Surrogate-model predictions

Compound; Space group; Case; Method; Remark; Result
monoclinic zirconia; P2_1/c, no. 14; O-site N adjacent to Co at an interstitial site; surrogate DFT-HSE06; shallow levels aren't counted; (7+/8+) defect level above the top of the valence band 0.44 eV
wurtzite GaN; P63mc; Cl on N's site next to Ge on Ga's site; ML-estimated DFT-HSE06; -; binding energy of the complex for Cl_N^× + Ge_Ga^• → (Cl_N-Ge_Ga)^• (> 0 is attractive) 0.55 eV
θ-alumina; C2/m, no. 12; Al-site La adjacent to F at an interstitial site; ML-predicted DFT-HSE06; -; binding energy of the complex for La_Al^× + F_i′ → (La_Al-F_i)′ (> 0 is attractive) 0.72 eV
monoclinic hafnium oxide; -; Cu at an interstitial site adjacent to Li at an interstitial site; estimated DFT-HSE06; -; binding energy of the complex for Fermi level at the host's own trapped hole's level (> 0 is attractive) -0.4 eV
disilicon dinitride oxide; Cmc2_1, no. 36; O-site S adjacent to O-site Te; ML-predicted DFT-HSE06; shallow levels aren't counted; (+/2+) defect level above the top of the valence band 0.88 eV
α-quartz silica; P3_221, no. 154; Ga interstitial migration, -1 charge state; ML-estimated DFT-r2SCAN; -; migration barrier 0.62 eV
beta-Ga2O3; C2/m; As on O's site next to Fe on Ga's site; estimated DFT-HSE06; shallow levels aren't counted; (4+/5+) defect level above the top of the valence band 0.85 eV
3C-silicon carbide; -; C-on-Si antisite defect adjacent to Si-site Zn; surrogate DFT-HSE06; -; binding energy of the complex for neutral defects (> 0 is attractive) 0.35 eV
ordered Hf0.5Zr0.5O2; Pc, no. 7; Zr-site Sb adjacent to an O self-interstitial, ordered mixed crystal; surrogate DFT-HSE06; -; binding energy of the complex for Fermi energy at the conduction band edge (> 0 is attractive) 0.07 eV
gallium arsenide; -; Ga-site Cu adjacent to O at an interstitial site; ML-estimated DFT-HSE06; -; binding energy of the complex for Cu_Ga′′ + O_i^× → (Cu_Ga-O_i)′′ (> 0 is attractive) 0.03 eV
silicon; -; substitutional Pt dopant adjacent to Ni at an interstitial site; ML-predicted DFT-HSE06; -; binding energy of the complex for Fermi energy at the conduction band edge (> 0 is attractive) 0.55 eV